Machine-learning estimates, not calculations

Compound  Theory  Remark  Work of separation W_sep [J/m^2]
Pt2Si(100) [I4/mmm] on top of Mg(10-11) [P6_3/mmc]  estimated r2SCAN+rVV10  -  2.83
FeAl6(111) [Cmcm] on top of La(0001) [P6_3/mmc]  estimated r2SCAN+rVV10  -  2.44
P63/mmc C(0001) on P21/c Co2Al9(101)  estimated r2SCAN+rVV10  -  0.36
Ca3Ti2O7(100) [Cmc2_1] on top of InGaP2(001) [P-4m2] [zincblende (100)]  estimated r2SCAN+rVV10  -  1.23
ZrB12(110) [Fm-3m] on top of Ta3Al2C(110) [P4_132]  estimated r2SCAN+rVV10  -  4.41
PdCu3(100) [Pm-3m] on top of Au(111) [Fm-3m]  estimated r2SCAN+rVV10  -  3.17
Sn(100) [I4_1/amd] on top of LaAsTe(001) [Pnma]  estimated r2SCAN+rVV10  this method failed a lab check: work of separation  0.85
YB4(001) [P4/mbm] on top of Li(110) [Im-3m]  estimated r2SCAN+rVV10  -  3.14
Ga2O3(10-11) [R-3c] on top of MgCN2(01-12) [R-3m]  estimated r2SCAN+rVV10  -  0.97
TiTc(110) [Pm-3m] on top of Ta(110) [Im-3m]  estimated r2SCAN+rVV10  -  5.02
LiZn(100) [Fd-3m] on top of YGe3(010) [Cmcm]  estimated r2SCAN+rVV10  -  1.79
I4/mmm In(001) on I41/amd Sn(101)  estimated r2SCAN+rVV10  -  0.97
Ce(111) on a SnO(001) substrate  estimated r2SCAN+rVV10  this method failed a lab check: a work of adhesion's change between two substrates  0.9
W(110) on C(0001) (graphite structure)  estimated r2SCAN+rVV10  this method failed its lab check  0.67
Zr2Si(211) [I4/mcm] on top of TaN(10-11) [P-62m]  estimated r2SCAN+rVV10  -  3.9
HfW2(110) [Fd-3m] on top of Ti2GaC(10-10) [P6_3/mmc]  estimated r2SCAN+rVV10  -  3.81
SrAg5(0001) [P6/mmm] on top of Hf(10-10) [P6_3/mmc]  estimated r2SCAN+rVV10  -  2.79
W(100) [Im-3m] on top of V3B4(001) [Immm]  estimated r2SCAN+rVV10  -  5.14
NiSb(10-11) [P6_3/mmc] on top of Ge2Sb2Te5(0001) [P-3m1]  estimated r2SCAN+rVV10  this method failed a lab check: work of separation  1.06
Cs(100) [Im-3m] on top of Sc2Si2O7(010) [C2/m]  estimated r2SCAN+rVV10  this method failed a lab check: work of separation  0.49
Os(0001) on a Nb2C(0001) substrate  estimated r2SCAN+rVV10  this method has passed no lab check, and failed one on pairs that react  6.02
Ti2InN(0001) [P6_3/mmc] on top of YTaO4(001) [P2/c]  estimated r2SCAN+rVV10  this method failed a lab check: work of separation  2.59
Cmc21 WP2(010) on P63/mmc Ti2AlN(0001)  estimated r2SCAN+rVV10  -  3.53
Pm-3m TiRu(110) on Fddd RuAl2(111)  estimated r2SCAN+rVV10  this method failed a lab check: work of separation  3.5